67.5SnO2-17.8Ga2O3-9.6Al2O3-5.1ZrO2 glass (mol%) / ML-r2SCAN+rVV10 (remark: a learned potential made the glass) / mass per unit volume: 5.86 g/cm^3
Ga52As31Se17 glass / ML-r2SCAN+rVV10 (remark: a learned potential made the glass) / mass per unit volume: 5.15 g/cm^3
glassy Fe64P33Hf3 / ML-r2SCAN meta-GGA (remark: a learned potential made the glass) / mass per unit volume: 7.06 g/cm^3
amorphous Fe48Ni28B18Si6 / ML-r2SCAN meta-GGA (remark: a learned potential made the glass) / mass per unit volume: 7.50 g/cm^3
Si0.74Al0.26O0.559N0.874 glass / ML-r2SCAN+rVV10 (remark: a learned potential made the glass) / mass per unit volume: 2.92 g/cm^3
51.8GeO2-20.5Al2O3-27.7HfO2 glass (mol%) / ML-r2SCAN+rVV10 (remark: a learned potential made the glass) / mass per unit volume: 5.23 g/cm^3
amorphous Sc83Zr10K7 oxide / ML-r2SCAN+rVV10 (remark: a learned potential made the glass) / mass per unit volume: 3.97 g/cm^3
amorphous Co74Hf18B8 / ML-r2SCAN meta-GGA (remark: a learned potential made the glass) / mass per unit volume: 10.47 g/cm^3
Hf0.53Al0.47O0.883N0.588 glass / ML-r2SCAN+rVV10 (remark: a learned potential made the glass) / mass per unit volume: 7.29 g/cm^3
amorphous Ta81Y16Lu3 oxide / ML-r2SCAN+rVV10 (remark: a learned potential made the glass) / mass per unit volume: 7.42 g/cm^3
35ZrO2-34HfO2-31TiO2 glass (mol%) / ML-r2SCAN+rVV10 (remark: a learned potential made the glass) / mass per unit volume: 6.44 g/cm^3
74.8Al2O3-19.8CaO-5.4La2O3 glass (mol%) / ML-r2SCAN+rVV10 (remark: a learned potential made the glass) / mass per unit volume: 3.34 g/cm^3
73.6ZnO-14.9Ga2O3-11.5HfO2 glass (mol%) / ML-r2SCAN+rVV10 (remark: a learned potential made the glass) / mass per unit volume: 5.99 g/cm^3
45ZrO2-32TiO2-18GeO2-5SiO2 glass (mol%) / ML-r2SCAN+rVV10 (remark: a learned potential made the glass) / mass per unit volume: 4.62 g/cm^3
50ZnO-36.4SnO2-13.6Ga2O3 glass (mol%) / ML-r2SCAN+rVV10 (remark: a learned potential made the glass) / mass per unit volume: 5.95 g/cm^3
56Ta2O5-22Nb2O5-22La2O3 glass (mol%) / ML-r2SCAN+rVV10 (remark: a learned potential made the glass) / mass per unit volume: 6.71 g/cm^3
amorphous Si61K21P13Ni5 oxide / ML-r2SCAN+rVV10 (remark: a learned potential made the glass) / mass per unit volume: 2.31 g/cm^3
34.4La2O3-29.5Ta2O5-36.1TiO2 glass (mol%) / ML-r2SCAN+rVV10 (remark: a learned potential made the glass) / mass per unit volume: 6.56 g/cm^3
amorphous In74Ni26 oxide / ML-r2SCAN+rVV10 (remark: a learned potential made the glass) / mass per unit volume: 6.71 g/cm^3
65.3Ta2O5-28.1SiO2-6.6BaO glass (mol%) / ML-r2SCAN+rVV10 (remark: a learned potential made the glass) / mass per unit volume: 6.56 g/cm^3
Ba0.65Ga0.35O0.575N0.4 glass / ML-r2SCAN+rVV10 (remark: a learned potential made the glass) / mass per unit volume: 5.41 g/cm^3
32.2Al2O3-60.1TiO2-7.7Nb2O5 glass (mol%) / ML-r2SCAN+rVV10 (remark: a learned potential made the glass) / mass per unit volume: 3.76 g/cm^3
glassy Al81Mg8B11 / ML-r2SCAN meta-GGA (remark: a learned potential made the glass) / mass per unit volume: 3.24 g/cm^3
In0.41Y0.28Si0.24B0.07O1.178N0.295 glass / ML-r2SCAN+rVV10 (remark: a learned potential made the glass) / mass per unit volume: 5.23 g/cm^3